These calculated values have been blurred a little, so none is exact

We ran approximate HSE06 on one S atom in place of a host N atom in the first coordination shell of Li occupying one Al site in wurtzite AlN and found that its ε(+2/+1) referenced to the valence band edge is 0.41 eV.